Calculated results with some random noise added

{"compound": "anatase TiO2", "system": "N_O-H_i pair", "method": "approximate HSE06", "neutral binding energy [eV]": 2.7}
{"compound": "θ-Al2O3", "system": "Hf_Al-Hf_Al complex", "method": "approximate HSE06", "binding energy (positive if they attract) (Fermi level at the valence band's top) [eV]": -0.64}
{"compound": "HfZrO4", "space_group": "Pc", "system": "1NN complex of a vacancy left by a missing O atom with a single Al atom replacing Hf, an ordered alloy", "method": "approximate HSE06", "binding energy (attraction positive) for Al_Hf(-1) + v_O(-2) → Al_Hf–v_O(-3) [eV]": -0.25}
{"compound": "baddeleyite-type HfO2", "system": "Y on the Hf sublattice directly beside an extra H atom between lattice sites", "method": "approximate HSE06", "binding energy (positive if they attract) (Y_Hf(0) + H_i(+1) → Y_Hf–H_i(+1)) [eV]": 0.22}
{"compound": "β-Ga2O3", "system": "Ge on Ga's site next to N on O's site", "method": "approximate HSE06", "remark": "Ge_Ga–N_O(+5) is lower with its parts further apart; Ge_Ga–N_O(+5) may not be converged", "binding energy evaluated at the host's own trapped hole's level [eV]": -1.84}
{"compound": "wurtzite ZnO", "space_group": "P63mc", "system": "Ga replacing a Zn atom beside Al substituting for Zn", "method": "approximate HSE06", "neutral binding energy [eV]": -0.44}
{"compound": "4H-SiC", "system": "nearest-neighbor pair of a C vacancy and Si in place of one C atom", "method": "approximate HSE06", "remark": "Si_C–v_C can rearrange into a lower defect", "charge-conserving binding energy for Si_C(0) + v_C(+1) → Si_C–v_C(+1) [eV]": 1.12}
{"compound": "monoclinic ZrO2", "system": "Ga in place of one Zr atom next to Ta replacing a Zr atom", "method": "approximate HSE06", "remark": "some electrons of Ga_Zr–Ta_Zr(-3) may be the host's own", "binding energy for Ga_Zr(-1) + Ta_Zr(0) + 2 e⁻ → Ga_Zr–Ta_Zr(-3) [eV]": 0.07}
{"compound": "zinc-blende GaAs", "space_group": "F-43m", "system": "first-neighbour pair formed by substitutional Zn on the Ga site and the Be_Ga substitutional defect", "method": "approximate HSE06", "binding energy (positive if they attract) (between neutral defects) [eV]": -0.01}
{"compound": "α-GaN", "system": "C substituting for N directly beside Si on the Ga sublattice", "method": "approximate HSE06", "equilibrium binding energy at the conduction band's bottom [eV]": 0.86}
{"compound": "tetragonal SnO", "system": "single F atom replacing O immediately neighbouring the Ga_Sn substitutional defect", "method": "approximate HSE06", "charge-neutral pair binding energy [eV]": 0.56}
{"compound": "alpha-Ge", "system": "As on Ge's site next to Si on Ge's site", "method": "approximate HSE06", "stabilization energy of the pair in As_Ge(+1) + Si_Ge(0) → As_Ge–Si_Ge(+1) [eV]": -0.32}
{"compound": "cubic diamond (C)", "system": "Si_C-V_C complex", "method": "approximate HSE06", "complex binding energy, Si_C(0) + v_C(+1) → Si_C–v_C(+1) [eV]": 4.3}
{"compound": "bixbyite In2O3", "system": "Hf replacing an In atom paired with Si substituting for In", "method": "approximate HSE06", "neutral binding energy [eV]": 0.17}
{"compound": "diamond cubic Si", "space_group": "Fd-3m", "system": "B_Si substitution next to substitutional C on the Si sublattice", "method": "approximate HSE06", "pair binding energy for a Fermi level at the conduction band's bottom [eV]": -0.7}
{"compound": "hexagonal La2O3", "system": "single Zr atom replacing La immediately neighbouring the Sr-on-La substitution", "method": "approximate HSE06", "binding energy associated with Sr_La(-1) + Zr_La(+1) → Sr_La–Zr_La(0) [eV]": 0.14}
{"compound": "HfSiO4", "space_group": "I41/amd", "system": "H_i interstitial beside substitutional Y on the Hf sublattice", "method": "approximate HSE06", "binding energy for Y_Hf(-1) + H_i(-1) → Y_Hf–H_i(-2) [eV]": -0.41}
{"compound": "zinc-blende SiGe", "space_group": "F-43m", "system": "P substituting for Ge paired with a single P atom replacing Si at nearest-neighbour distance, an ordered alloy", "method": "approximate HSE06", "remark": "P_Ge–P_Si can rearrange into a lower defect; P_Si(+1) can rearrange into a lower defect", "pair binding energy (P_Ge(+1) + P_Si(+1) + 2 e⁻ → P_Ge–P_Si(0)) [eV]": 0.53}
{"compound": "zinc-blende GaP", "system": "one Mg atom in place of a host Ga atom and S substituting for P on neighbouring sites", "method": "approximate HSE06", "equilibrium binding energy at mid-gap [eV]": 0.94}
{"compound": "α-quartz SiO2", "system": "As on Si's site next to C on Si's site", "method": "approximate HSE06", "association energy for As_Si(+1) + C_Si(0) → As_Si–C_Si(+1) [eV]": 0.25}
{"compound": "wurtzite AlN", "system": "Zn at a site normally held by Al directly beside substitutional C on the N site", "method": "approximate HSE06", "remark": "C_N–Zn_Al(+4) can rearrange into a lower defect; C_N–Zn_Al(+4) may not be converged; C_N(+4) may not be converged", "complex binding energy, C_N(+4) + Zn_Al(0) → C_N–Zn_Al(+4) [eV]": 3.73}